compound, functional, remark, density [g/cm³]
amorphous Ga17Si17Bi45S21, ML-r2SCAN+rVV10, a learned potential made the glass, 5.8
a-Co65Hf16P19, ML-r²SCAN, a learned potential made the glass, 9.8
melt-quenched amorphous Al23Se33Te44, ML-r2SCAN+rVV10, a learned potential made the glass, 4.8
"melt-quenched amorphous GeO2-Nb2O5-Ga2O3-WO3 (22.9 mol% Nb2O5, 13.1 mol% WO3 and 7.8 mol% Ga2O3, balance GeO2)", ML-r2SCAN+rVV10, a learned potential made the glass, 4.1